Surrogate-model predictions

[ML-predicted r²SCAN+rVV10] orthorhombic CaTi2O4(010) covered by hexagonal Ti(0001): work of separation (WoS) = 4.14 J/m²
[ML-predicted r²SCAN+rVV10] Li2CO3(001)/AgMg(110) interface (remark: this method failed a lab check: a work of adhesion's change between two substrates): interfacial cleavage energy = 0.43 J/m²
[ML-predicted r²SCAN+rVV10] monoclinic LuTaO4(010) covered by hexagonal WSe2(0001): work of separation (WoS) = 0.28 J/m²
[ML-predicted r²SCAN+rVV10] cubic AgBr(110) covered by monoclinic MoO2(100) (remark: this method failed a lab check: work of separation): work of separation (WoS) = 0.74 J/m²
[ML-predicted r²SCAN+rVV10] trigonal Pr2O2S(0001) covered by cubic YIr2(111) (remark: this method failed a lab check: work of separation): work of separation (WoS) = 1.62 J/m²
[ML-predicted r²SCAN+rVV10] hexagonal Ti3SiC2(0001) covered by cubic Li(111): work of separation (WoS) = 2.48 J/m²
[ML-predicted r²SCAN+rVV10] Fm-3m Rh(111) on P63mc CdS(0001)B (remark: this method failed a lab check: work of separation): work of separation (WoS) = 2.53 J/m²
[ML-predicted r²SCAN+rVV10] cubic PbF2(110) covered by cubic Ir(100) (remark: this method failed a lab check: work of separation): work of separation (WoS) = 0.78 J/m²
[ML-predicted r²SCAN+rVV10] P63/mmc Ti3AlC2(0001) on P63/mmc Re(0001): work of separation (WoS) = 5.16 J/m²
[ML-predicted r²SCAN+rVV10] trigonal Ta2C(10-10) covered by cubic Mo3Ge(100): work of separation (WoS) = 5.59 J/m²
[ML-predicted r²SCAN+rVV10] Ni2B(112)/Ce(001) interface (remark: this method has passed no lab check, and failed one on pairs that react): interfacial cleavage energy = 3.91 J/m²
[ML-predicted r²SCAN+rVV10] cubic Li2Se(111) covered by tetragonal Ag4SiO4(101): work of separation (WoS) = 1.36 J/m²